Surrogate-model predictions for real and hypothetical materials (not simulated directly).

When Sr3Sn2O7 (100) [Cmcm] with a CuAu (101) [P4/mmm] overlayer is calculated with ML-r²SCAN+rVV10 (remark: this method failed a lab check), the work of separation is 0.9 J/m².